A fitted model's guesses for possibly hypothetical materials.

1. amorphous Ca82La7Si11: ML-DFT-r2SCAN (remark: a learned potential made the glass) formation energy per atom (E_form) -0.02 eV per atom